Estimates from a network trained on simulations:

When Hg₅Cu₁₂Se₆S₁₅ (Cmcm) is calculated with ML-r²SCANh (remark: without LO-TO splitting), the highest optical phonon frequency at Γ is 384 cm⁻¹. We ran ML-r²SCAN on ScO₃ (Cmcm) (remark: without LO-TO splitting) and found that its highest optical phonon frequency at Γ is 1166 cm⁻¹. We ran ML-r²SCAN+rVV10 on ZrIn₃K₃S₈ (Pm) (remark: without LO-TO splitting) and found that its highest optical phonon frequency at Γ is 340 cm⁻¹. We ran ML-r²SCAN on In₄Tl₃Sc₂P₆ (P1) (remark: without LO-TO splitting) and found that its highest optical phonon frequency at Γ is 333 cm⁻¹. We ran ML-r²SCAN on V₂CaO₆ (Pmn2₁) (remark: without LO-TO splitting) and found that its highest optical phonon frequency at Γ is 976 cm⁻¹. When Na₃ScC₃O₉ (Ama2) is calculated with ML-r²SCAN (remark: without LO-TO splitting), the highest optical phonon frequency at Γ is 1576 cm⁻¹. When melilite-type MgEu₂Si₂O₇ is calculated with ML-PBEsol+U (remark: without LO-TO splitting), the highest optical phonon frequency at Γ is 1012 cm⁻¹. When Ti₄O₇ (P1) is calculated with ML-r²SCAN+U (remark: without LO-TO splitting), the highest optical phonon frequency at Γ is 753 cm⁻¹. When Li₄O₃ (P4₂/n) is calculated with ML-r²SCAN (remark: without LO-TO splitting), the highest optical phonon frequency at Γ is 799 cm⁻¹. When TaGaO₄ (C2/m) is calculated with ML-r²SCAN (remark: without LO-TO splitting), the highest optical phonon frequency at Γ is 935 cm⁻¹. When RbMoO₅VCl (P-3m1) is calculated with ML-r²SCAN+U (remark: without LO-TO splitting), the highest optical phonon frequency at Γ is 989 cm⁻¹. When AuIn2Se4 (Fd-3m) is calculated with ML-r²SCAN (remark: without LO-TO splitting), the highest optical phonon frequency at Γ is 209 cm⁻¹.